tellurium (10-10) [P3121] with a nickel monosilicide (001) [Pnma] overlayer / ML-r2SCAN+rVV10 with HSE06 band edges (remark: this method failed a lab check) / Schottky barrier height for electrons 0.28 eV
Zn3In in #139 / ML-DFT (r2SCAN) / electrical resistivity at 300 K 7.6 μΩ cm
Sn4W7S14Cl8 in #143 / ML-r2SCAN+rVV10 / predicted E_g 1.61 eV
ScNiBi in #216, substitutional Pb on the Bi site / ML-hybrid DFT (HSE06) (remark: further charges may be stable) / charge-state transition level (0/−) referenced to the VBM 0.01 eV
rubidium hexachlorotellurate (111) [Fm-3m]/YGe (111) [Cmcm] stack / ML-r2SCAN+rVV10 (remark: this method failed a lab check) / ideal work of separation 0.84 J/m^2
Ba2SiAsOsS2 in I4mm / ML-r2SCAN+rVV10 / modulus of rigidity (G) 34.8 GPa
monolayer ZrSe3 on MoSi2(110) / ML-r2SCAN+rVV10 / energy per unit area to separate the interface into unrelaxed slabs 1.48 J/m^2
LaAg(SeO4)2 in P-3m1 / ML-DFT (r2SCAN) / formation enthalpy -1.30 eV atom⁻¹